Estimated by a model fitted to DFT

compound  system  theory  remark  result
β-Ga2O3  Y-on-Ga substitution and one H atom in an interstitial position on neighbouring sites  surrogate HSE06  -  energy gain upon Y_Ga(0) + H_i(+1) → Y_Ga–H_i(+1) 0.13 eV
zircon, ZrSiO4  complex of a silicon atom occupying a zirconium site and tin in place of one silicon atom  ML-predicted HSE06  shallow levels aren't counted  (-1/-2) level measured from the valence band maximum 5.17 eV
monoclinic HfO2  Co at an interstitial site next to substitutional Sc on the Hf site  ML-estimated HSE06  -  binding energy of the 0 complex 0.48 eV
4H-SiC  Ti_C-Na_i pair  surrogate HSE06  -  binding energy with the Fermi level at the conduction band's bottom 1.03 eV